Learned estimates of DFT results for possibly hypothetical materials (not first-principles results).

At the ML-r2SCAN meta-GGA level, Ti$_2$Al$_2$BiY$_2$KO$_{12}$ (P1) shows a mean electron effective mass of 3 electron masses. According to ML-r2SCAN+rVV10, TmLaP$_2$S$_2$ (Pnma) has a mean electron effective mass of 0.4 electron masses. According to ML-r2SCAN meta-GGA, C$_{14}$H$_{13}$BrO$_4$ (P$\bar{1}$) has a mean electron effective mass of 8 electron masses. At the ML-r2SCAN meta-GGA level, SrZrF$_6$ (strontium hexafluorozirconate) (Fm$\bar{3}$m) shows a mean electron effective mass of 4 electron masses. According to ML-r2SCAN+rVV10, C8H16N2O6 (P21/c) has a mean electron effective mass of 8 electron masses. According to ML-r2SCAN meta-GGA, V$_2$YK$_2$FrO$_8$ (Cmce) has a mean electron effective mass of 2.1 electron masses. According to ML-r2SCAN meta-GGA, HfAgKS$_3$ (P2$_1$/m) has a mean electron effective mass of 0.8 electron masses. At the ML-r2SCAN+rVV10 level, InTl$_3$Zr$_4$Sb$_4$O$_{24}$ (P2$_1$2$_1$2$_1$) shows a mean electron effective mass of 0.4 electron masses. According to ML-r2SCAN meta-GGA, OsFrF$_6$ (R$\bar{3}$m) has a mean electron effective mass of 28 electron masses. At the ML-r2SCAN+U level, Mo$_6$CoGa$_3$O$_{24}$ (P$\bar{1}$) shows a mean electron effective mass of 24 electron masses. According to ML-r2SCAN+rVV10, InOCl (indium oxychloride) (Fmmm) has a mean electron effective mass of 0.3 electron masses. At the ML-r2SCAN meta-GGA level, AuCa$_2$Sb (Fm$\bar{3}$m) shows a mean electron effective mass of 0.15 electron masses. According to ML-r2SCAN meta-GGA, Ba2TaIrO6 (R-3m) has a mean electron effective mass of 1.2 electron masses. According to ML-r2SCAN, without spin-orbit coupling, over all directions, VHfN$_3$ (C2/c) has a mean electron effective mass of 1.5 electron masses. According to ML-r2SCAN+rVV10, ordered TlBr$_{0.8}$Cl$_{0.2}$ (Immm) has a mean electron effective mass of 0.4 electron masses. At the ML-r2SCAN meta-GGA level, Au$_2$MgF$_8$ (P2$_1$/c) shows a mean electron effective mass of 3 electron masses. According to ML-r2SCAN+rVV10, PtAs$_2$N$_2$H$_8$Cl$_2$ (P$\bar{1}$) has a mean electron effective mass of 0.8 electron masses. At the ML-r2SCAN+rVV10 level, C$_{12}$H$_{26}$N$_2$O$_{10}$ (P$\bar{1}$) shows a mean electron effective mass of 8 electron masses. According to ML-r2SCAN+rVV10, Y6Tl2NiAu2Br10Cl4 (P-1) has a mean electron effective mass of 3 electron masses. According to ML-r2SCAN meta-GGA, Ti$_2$HfRb$_2$O$_7$ (P2$_1$/m) has a mean electron effective mass of 4 electron masses. At the ML-HSE06 with spin-orbit coupling where it matters, over all directions level, ordered GeSe$_{0.5}$S$_{0.5}$ (P2$_1$/m) shows a mean electron effective mass of 0.4 electron masses. At the ML-r2SCAN+rVV10 level, Ag$_2$Zr$_2$Cs$_4$Te$_3$S$_4$ (P1) shows a mean electron effective mass of 1.5 electron masses. At the ML-r2SCAN meta-GGA level, Mn$_2$Y$_2$O$_3$S$_2$ (I4/mmm) shows a mean electron effective mass of 1.2 electron masses. According to ML-r2SCAN meta-GGA, PbGa$_{24}$CdAs$_{26}$ (R3) has a mean electron effective mass of 0.06 electron masses.